# Estimates from a network trained on simulations for real and hypothetical materials (not calculations)

ML-r2SCAN with HSE06 band edges run on cubic scandium(III) fluoride, Zr at the Sc position (remark: further charges may be stable) finished: transition level above valence band (+1/0) = 7.5 eV